Machine-learning estimates, not calculations

formula & theory & remark & result \\
\hline
AlB2(10-11) (P6/mmm) on LaAlO3(10-14) (R-3c) & ML-estimated r²SCAN+rVV10 & this method failed a lab check: work of separation & ideal work of separation (W_sep) 1.61 J m-2 \\
Pm-3m HoTl(110) on Fm-3m Ag(111) & ML-estimated r²SCAN+rVV10 & - & ideal work of separation (W_sep) 1.96 J m-2 \\
LaAlO3(110) (Pm-3m) on LaTaO4(001) (P21/c) & ML-estimated r²SCAN+rVV10 & - & ideal work of separation (W_sep) 1.99 J m-2 \\
CoGa(111) (Pm-3m) on SiTe2(0001) (P-3m1) & ML-estimated r²SCAN+rVV10 & - & ideal work of separation (W_sep) 2.15 J m-2 \\
interface between Ag(111) and HfSiO4(101) & ML-estimated r²SCAN+rVV10 & this method failed a lab check: a work of adhesion's change between two substrates & separation work 0.94 J m-2 \\
I4/mcm Co2B(101) on I4/mmm In(001) & ML-estimated r²SCAN+rVV10 & - & ideal work of separation (W_sep) 2.52 J m-2 \\
interface between CuPd(110) and VC(110) & ML-estimated r²SCAN+rVV10 & this method has passed no lab check, and failed one on pairs that react & separation work 3.91 J m-2 \\
YPt3(100) (Pm-3m) on Sn(110) (I41/amd) & ML-estimated r²SCAN+rVV10 & - & ideal work of separation (W_sep) 3.44 J m-2 \\
Al(111) (Fm-3m) on Zr2Ni(110) (I4/mcm) & ML-estimated r²SCAN+rVV10 & - & ideal work of separation (W_sep) 3.22 J m-2 \\
CoSn(10-10) (P6/mmm) on BaTiO3(100) (Amm2) & ML-estimated r²SCAN+rVV10 & this method failed a lab check: work of separation & ideal work of separation (W_sep) 1.53 J m-2 \\
Fe(110) (Im-3m) on Nb3Si(100) (P42/n) & ML-estimated r²SCAN+rVV10 & - & ideal work of separation (W_sep) 4.18 J m-2 \\
Y(0001) on ZrN(001) (rock salt structure) & ML-estimated r²SCAN+rVV10 & this method has passed no lab check, and failed one on pairs that react & separation work 2.39 J m-2 \\
Pm-3m TiRe(111) on C2/m Hf2Te(001) & ML-estimated r²SCAN+rVV10 & - & ideal work of separation (W_sep) 2.6 J m-2 \\
Fd-3m C(100) on C2/c LaNbO4(22-1) & ML-estimated r²SCAN+rVV10 & - & ideal work of separation (W_sep) 1.76 J m-2 \\
Fm-3m La(100) on Pm-3m ScAl3(100) & ML-estimated r²SCAN+rVV10 & - & ideal work of separation (W_sep) 2.41 J m-2 \\
P63/mcm Zr5Ge3(10-10) on P63/mmc Hf(0001) & ML-estimated r²SCAN+rVV10 & - & ideal work of separation (W_sep) 3.77 J m-2 \\
Ta(111) (Im-3m) on Nd2O2S(0001) (P-3m1) & ML-estimated r²SCAN+rVV10 & this method failed a lab check: work of separation & ideal work of separation (W_sep) 2.18 J m-2 \\
interface between Cr(110) and Al-terminated AlB2(0001) & ML-estimated r²SCAN+rVV10 & this method has passed no lab check, and failed one on pairs that react & separation work 4.19 J m-2 \\
Sc3InN(110) (Pm-3m) on TmAu(111) (Pm-3m) & ML-estimated r²SCAN+rVV10 & - & ideal work of separation (W_sep) 2.47 J m-2 \\
interface between TiAl(101) and Ta2C(0001) & ML-estimated r²SCAN+rVV10 & this method has passed no lab check, and failed one on pairs that react & separation work 4.5 J m-2 \\
YbSi2(11-20) (P6/mmm) on K2MgH4(001) (I4/mmm) & ML-estimated r²SCAN+rVV10 & this method failed a lab check: work of separation & ideal work of separation (W_sep) 0.53 J m-2 \\
Mg(10-11) (P63/mmc) on MgF2(100) (P42/mnm) & ML-estimated r²SCAN+rVV10 & this method failed a lab check: work of separation & ideal work of separation (W_sep) 0.54 J m-2 \\
Cu15Si4(110) (I-43d) on LiTl(110) (Pm-3m) & ML-estimated r²SCAN+rVV10 & - & ideal work of separation (W_sep) 2.03 J m-2 \\
TaB2(10-11) (P6/mmm) on TaP(001) (I41md) & ML-estimated r²SCAN+rVV10 & - & ideal work of separation (W_sep) 4.38 J m-2 \\